Surrogate-model predictions for possibly hypothetical materials (not first-principles results).

With ML-r2SCAN meta-GGA, we obtain for the (0 1 1) facet of BiPd2Ca2 (space group Immm) a surface energy of 0.79 J/m2.
Calculations on I4/mmm ZrH2 (101) on top of P63/mmc Al5C3N (0001) with ML-r²SCAN+rVV10 with HSE06 band edges (remark: this method failed a lab check) yield an n-SBH of 0.58 eV.